Predictions of a model fitted to DFT for materials that may not exist (not calculations):

Ag7In8Mg2Th7 in #8 by ML-r2SCAN => E_form -0.35 eV atom⁻¹
boron monosulfide (BS) in #166, H interstitial by ML-r2SCAN+rVV10 with HSE06 band edges (remark: further charges may be stable) => (0/-) defect level above the top of the valence band 1.77 eV
Na3InTa2O8 in P-3m1 by ML-r2SCAN => electron effective mass m* 0.51 m₀
MgZnBeS3 in P21/m by ML-r2SCAN+rVV10 => incompressibility 69 GPa
Pd2TaO4 in #71 by ML-r2SCAN (remark: without LO-TO splitting) => top zone-centre optical mode 748 cm-1
TiN on Ge(111) by ML-r2SCAN => interface energy 1.80 J/m2
Zr4Se2S3 in P-3m1 by ML-r2SCAN => ρ(300 K) 128 μΩ-cm
Ta3Sb on amorphous Al2O3 by ML-r2SCAN (remark: a learned potential made the glass; this method failed a lab check) => eWF 4.30 eV
CdMg2Te3 in #44, Te monovacancy by ML-r2SCAN+rVV10 with HSE06 band edges (remark: further charges may be stable) => (+/0) defect level above the top of the valence band 1.07 eV
Ag3VSe2S2 in Cmm2, at 300 K by ML-r2SCAN+rVV10 => lattice thermal conductivity without isotope scattering 1.11 W m-1 K-1
amorphous Ta0.57Y0.24Ti0.15Si0.04O2.17 by ML-r2SCAN+rVV10 (remark: a learned potential made the glass) => Young's modulus E 100 GPa
V2In2GeAs10O25 in P-1 by ML-r2SCAN => high-frequency dielectric constant 3.87
Pd dissolved in Rh at 600 K by ML-r2SCAN => free energy of grain boundary segregation -0.24 eV
HfS2(0001)/MnSe(100) heterojunction by ML-r2SCAN+rVV10 with HSE06 band edges => barrier height for holes going from HfS2 to MnSe -1.45 eV
FeInNiS4 in #74 by ML-r2SCAN => estimated energy gap 0.06 eV
ZnAuRe2Mg2Sc2 in #115 by ML-r2SCAN => modulus of elasticity in shear 53 GPa
amorphous SiHfOx (Si:Hf = 80:20) by ML-r2SCAN+rVV10 (remark: a learned potential made the glass) => formation energy -3.08 eV atom⁻¹
amorphous Si0.6Y0.37Sr0.03O1.78 by ML-HSE06 (remark: a learned potential made the glass) => estimated Eg (with band tails) 5.75 eV
tricalcium tungstate (Ca3WO6) in #148, Be replacing W by ML-r2SCAN with HSE06 band edges (remark: further charges may be stable) => (0/-) defect level above the top of the valence band 1.74 eV
Zr2Ga2O7(010) surface in #14, from the bulk band edges by ML-r2SCAN => VBM depth below vacuum 7.55 eV
Ag(111) on PbWO4(001) (scheelite structure) by ML-r2SCAN+rVV10 (remark: this method failed a lab check) => work of separation 0.53 J/m2
NiMgBa3O5 in #129 by ML-r2SCAN+U => incompressibility 88 GPa
Hf2ON2 in #139, Br replacing O, in the growth environment that most promotes this defect by ML-r2SCAN with HSE06 band edges (remark: further charges may be stable) => defect formation energy E^f for a mid-gap Fermi level 1.53 eV
V11Y3Te12 in #8 by ML-r2SCAN => incompressibility 52 GPa